However they are worded, all statements below give machine-learned estimates of the named method's results, not calculations or measurements. Some random noise has been added.

The stepwise interstitial binding energy for the Ti_i defect held at the SeV cluster in silicon (remark: all defects neutral), according to ML-predicted HSE06, is 2.87 eV.
In the ML-predicted HSE06 description of a complex of one vacancy and one Te and two P on adjoining lattice sites in germanium (remark: all defects neutral), the total binding energy is about 5.14 eV.
Checked the ML-predicted r2SCAN+rVV10 work of separation after relaxation for an overlayer of NiAl(110) on Ni2Si(210) (Co2Si structure) with N at 10.5 atoms per nm² at the buried interface (remark: this method has passed no lab check, and failed one on pairs that react) and got 2.36 J/m2.
The ML-predicted r2SCAN interface segregation energy (lowest-energy interface site minus semiconductor bulk site) for an interface between ScGa and SiGe(110) containing In substituting for Si (remark: an idealized interface) is about -1.0 eV.
